Estimates from a network trained on simulations for materials that may not exist.

ML-r²SCAN run on intermetallic Sc4Pd2RuSn (space group R-3m, No. 166) finished: hydrostatic bulk modulus = 115 GPa
ML-r2SCAN shifted to the HSE06 gap run on Rb2BaNp2O7 (space group I4/mmm) finished: onset of direct absorption at 10 per μm = 4.16 eV
ML-r²SCAN run on InZr4N2P (space group P-6m2, No. 187) finished: interband ε2 (1 eV) = 35.3
ML-r2SCAN+rVV10 and r2SCAN run on Ba3Zn3In2Ga3F27 (space group P2_1/c, No. 14) finished: hole polaron binding = 489 meV
ML-r²SCAN run on Ba2In6Cu22Ag3Sb (space group P4mm, No. 99) finished: rms Fermi velocity = 6.20 ×10⁵ m/s
ML-r²SCAN run on Ba6Se2Ag (space group P-31m) finished: lowest plasma frequency = 1.24 eV
ML-r²SCAN run on intermetallic Nb3VRu4 (space group P4/mmm, No. 123) finished: highest plasma frequency = 5.29 eV
ML-r²SCAN run on Y2Zn3Ge2 (space group C2/m) finished: resistivity times mean free path along worst axis = 29.9 ×10⁻¹⁶ Ω m²
ML-r2SCAN+U and HSE06 run on Se5Mo2O12 (space group Pmn2_1, No. 31) finished: refractive index = 2.01
ML-r²SCAN run on intermetallic TaIr2Al (space group P4/mmm, No. 123) finished: highest plasma frequency = 7.02 eV
ML-r²SCAN run on Ca2MgZn2Sn2(PO4)4 (space group P1, No. 1) finished: distance to the next valence band = 1.101 eV
ML-r²SCAN run on intermetallic Co6ZnGa (space group P-6m2, No. 187) finished: sunlight absorbed by an opaque piece = 31.3 %